Estimates, from a fitted model

# ML-estimated forbidden gap [electronvolts]; ML-estimated highest phonon frequency [cm-1]; ML-estimated melting point T_m [kelvin]; ML-estimated thermal conductivity λ [W/(m K)]; ML-estimated linear thermal expansion coefficient [10⁻⁶/K]
MgIn2H12Te2O14: 4.33 2535 774 1.2 19
Ag0.75K0.25BiMoWO8: 2.71 943 1125 1.1 11
Be2SeO: 3.77 749 1826 20 9
CuIn0.66Ga0.34Te2 (I-42d): 1.08 201 1045 3.4 9
Sr3Yb4O9 (R3): 4.40 622 2427 2.8 10
YCuSe2: 1.84 216 1467 1.5 12
PrMnGa6PO10: 2.81 776 1798 3.2 7.3
LiS6Sb3Sn: 1.54 362 874 0.8 17
LuO3Y: 5.89 632 2587 4.7 8
ZnBi2S4 (R-3m): 1.29 323 1036 0.9 14
K0.3Cs0.7Ca2Nb3O10: 3.53 902 1729 1.7 11
Co4V2O9: 2.09 853 1538 3.3 10
Bi4Ge0.5Si2.5O12 (I-43d): 4.31 981 1470 2.4 7.0
Na8GeS6: 3.03 369 1113 1.6 27
In0.53Ga0.37Al0.08B0.02As: 0.91 409 1169 4.2 6.1
SmSeBrO3: 4.36 760 1185 1.5 18